Surrogate-model predictions for possibly hypothetical materials

Q: What does ML-r2SCAN+rVV10 give for 2L-HfSiTe (remark: this method failed a lab check)?
A: The work of adhesion is 0.442 J/m2.

Task: estimate the ML-HSE06 + spin-orbit coupling result for the InP–Al0.5Ga0.5P0.25Sb0.75 heterointerface on Si0.03125Ge0.96875(110) (remark: this method failed a lab check).
Answer: conduction band offset of the second layer with respect to the first layer 0.12 eV

Task: estimate the ML-r2SCAN result for the NiAl/InAs (110) interface.
Answer: interfacial energy γ 1.32 J/m2

Task: estimate the ML model of a dielectric-dependent hybrid + spin-orbit coupling result for the β-AlGaO3–β-Al0.25In0.25Ga1.5O3 heterointerface on β-AlIn0.25Ga0.75O3(010) (remark: this method failed a lab check).
Answer: valence band offset of the first layer with respect to the second layer -0.03 eV

Q: What does ML-r2SCAN+rVV10 with HSE06 band edges give for Fm-3m Ir(110) on F-43m ZnTe(110) (remark: this method failed a lab check)?
A: The barrier height ΦBn is 1.03 eV.

Task: estimate the ML-r2SCAN result for a neutral O vacancy in BaZn2O3 [Immm] (O-rich).
Answer: ΔEf 4.40 eV

Task: estimate the ML-r2SCAN+rVV10 result for the (0001) trigonal Pd2IrNa surface [P-3m1, No. 164].
Answer: workfunction 2.39 eV

Task: estimate the ML-r2SCAN result for the HfO2–crystalline PtZrC2 interface, with 2 O/nm² at the interface (remark: a learned potential made the glass; this method failed a lab check).
Answer: effective workfunction Φ_eff 4.20 eV